Learned estimates of DFT results for known or invented materials

1. Co1 H1 S2 (Pmn21, orthorhombic), (001) slab: ML-r2SCAN+U ionization energy 4.95 eV
2. Fe2GeO5 (P42/mbc), (112) surface: ML-r2SCAN ionization energy 6.55 eV
3. NaTcO4 (sodium pertechnetate) (I41/a, tetragonal), (110) slab: ML-r2SCAN ionization energy 8.16 eV
4. Ag1 Ba1 Ho1 Te3 (C2/m, monoclinic), (100) slab: ML-r2SCAN+rVV10 (remark: 4f levels left out) ionization energy 4.93 eV
5. O13 Se5 Y2 (P-1, triclinic), (001) slab: ML-r2SCAN+rVV10 ionization energy 6.46 eV
6. Bi2 Ca9 O33 Te7 (P2/c, monoclinic), (010) slab: ML-r2SCAN ionization energy 6.55 eV
7. Ag3 Al1 Se3 (P21/c, monoclinic), (11-3) slab: ML-r2SCAN+rVV10 ionization energy 5.67 eV
8. Ag1 F4 Y1 (Pnma, orthorhombic), (001) slab: ML-r2SCAN ionization energy 6.20 eV
9. Ca1 O6 Ra1 Se1 Sr1 (F-43m, cubic), (311) slab: ML-r2SCAN ionization energy 4.35 eV
10. Sr5MgO6 (C2/m), (131) surface: ML-r2SCAN ionization energy 3.73 eV
11. Al6 C1 N6 Si2 Sn1 (Cmmm, orthorhombic), (110) slab: ML-r2SCAN ionization energy 4.59 eV
12. Cd1 Cu2 Si1 Te4 (I-42m, tetragonal), (001) slab: ML-r2SCAN+rVV10 ionization energy 4.81 eV
13. Cs2 Pd1 S2 (Immm, orthorhombic), (011) slab: ML-r2SCAN+rVV10 ionization energy 2.70 eV
14. Ge2Te3 (P-3), (11-20) surface: ML-r2SCAN+rVV10 ionization energy 5.25 eV
15. Ba2 Ca1 O9 Pa2 Ra1 (P-3m1, trigonal), (0001) slab: ML-r2SCAN ionization energy 3.45 eV
16. As2 Ni1 O4 (P42/mbc, tetragonal), (100) slab: ML-r2SCAN+U ionization energy 6.64 eV
17. Ga1 Mg1 P1 Te1 (Pna21, orthorhombic), (110) slab: ML-r2SCAN+rVV10 ionization energy 5.63 eV
18. La3 O17 S1 Sn9 (P-4, tetragonal), (001) slab: ML-r2SCAN ionization energy 5.04 eV
19. GeTi (F-43m), (210) surface: ML-r2SCAN+rVV10 ionization energy 4.67 eV
20. Cs1 F4 K1 Mg1 (I4mm, tetragonal), (301) slab: ML-r2SCAN ionization energy 6.70 eV
21. Al4CO4 (aluminum tetraoxycarbide) (Cmc21, orthorhombic), (110) slab: ML-r2SCAN ionization energy 5.27 eV
22. K1 Nb1 O6 Y2 (C2/m, monoclinic), (001) slab: ML-r2SCAN+rVV10 ionization energy 4.41 eV
23. Li3 S2 (P21/m, monoclinic), (110) slab: ML-r2SCAN+rVV10 ionization energy 4.71 eV
24. Al2 K2 Sb2 Se7 (P-3m1, trigonal), (0001) slab: ML-r2SCAN ionization energy 4.52 eV
25. Au1 Ga1 Hf1 S3 (Cmcm, orthorhombic), (130) slab: ML-r2SCAN+rVV10 ionization energy 5.39 eV
26. Na2MoO4 (sodium molybdate) (Pnma, orthorhombic), (101) slab: ML-r2SCAN+rVV10 ionization energy 6.35 eV
27. O9 Ra3 Sb2 Sr1 (P3221, trigonal), (20-21) slab: ML-r2SCAN+rVV10 ionization energy 4.25 eV
28. Fe3 H25 Lu3 Ni2 Rb6 (P3, trigonal), (01-11) slab: ML-r2SCAN ionization energy 2.71 eV
29. K2Dy8Se13 (C2/m), (20-1) surface: ML-r2SCAN (remark: 4f levels left out) ionization energy 4.61 eV
30. Ca3 Cd2 Mg1 O6 (C2/m, monoclinic), (131) slab: ML-r2SCAN ionization energy 4.56 eV
31. Mg3P2O8 (Cmce), (130) surface: ML-r2SCAN ionization energy 6.99 eV
32. Be2 Cd5 S9 Zn2 (P6122, hexagonal), (0001) slab: ML-r2SCAN+rVV10 ionization energy 6.13 eV